Learned estimates of DFT results for real and hypothetical materials (not calculations).

When BaIrSn<sub>3</sub> (space group I4mm) is calculated with ML-PBEsol+SOC, the resistivity at 300 K is 28.1 μΩ cm.